Surrogate-model predictions

[surrogate r2SCAN+rVV10] I-42d CuInS2(110) on Pbca ZnAs(010): work of separation = 0.8 J/m²
[surrogate r2SCAN+rVV10] TiCoSb (100) grown on LaCuOS (001): work of separation = 1.88 J/m²